Estimates from a network trained on simulations for materials that may not exist (not calculations).

| compound | space group | system | functional | remark | result |
|---|---|---|---|---|---|
| La6Si3Ge | C2/m | (30-1) surface | ML-r2SCAN meta-GGA | - | work function 2.8 eV |
| triclinic C₁₁H₂₀Cl₃GaN₂ | P1̄ | - | ML-r2SCAN+rVV10 | - | hole mass 10 m_e |
| ScPt(110)/ThSiO₄(100) contact | - | - | ML-r2SCAN+rVV10 with HSE06 band edges | this method failed a lab check | electron barrier 2.0 eV |
| monolayer SnS2 on ZrTe2 | - | - | ML-r2SCAN+rVV10 with HSE06 band edges | this method failed a lab check | electron barrier 0.3 eV |
| Sc4Ag3In | R-3m | (0001) surface | an ML model of the study of adsorption in HSE06+D4 (starting from r2SCAN's structures) | - | adsorption energy of H by HSE06+D4 -0.8 eV |
| amorphous Ca₂Ga₂O₅ gate dielectric on Ga₂AsP | - | - | ML-r2SCAN with hybrid band edges | a learned potential made the glass; this method failed a lab check | electron barrier 0.5 eV |
| amorphous As43Sr38Mg19 oxynitride with 21% N | - | - | ML-r2SCAN meta-GGA | a learned potential made the glass | formation energy -2.3 eV/atom |
| monoclinic ordered Zr₀.₂₅Ti₀.₇₅O₂ | P2 | - | ML-HSE06 hybrid DFT | without LO-TO splitting | highest zone-center phonon frequency 835 cm-1 |
| rhombohedral Na3 S3 Se1 Ta1 | R3m | - | ML-r2SCAN meta-GGA | - | electronic permittivity by r2SCAN 3.4 |
| rhombohedral Au2 Ba6 Ga1 Pd1 | R3 | - | ML-r2SCAN meta-GGA | - | shear modulus 7 GPa |
| InₓGa₁₋ₓP (x = 0.3125)/InₓAl₁₋ₓAs (x = 0.875) heterojunction, coherently strained to (001)-oriented GaSb | - | - | ML-HSE06 + spin-orbit coupling | this method failed a lab check | hole barrier from the first layer into the second 0.1 eV |
| KTaO₃/Ca₀.₅Pb₀.₅Hf₀.₅Ti₀.₅O₃ heterojunction, coherently strained to (001)-oriented SrTiO₃ | - | - | an ML model of a dielectric-dependent hybrid + spin-orbit coupling | this method failed a lab check | hole barrier from the first layer into the second -1.5 eV |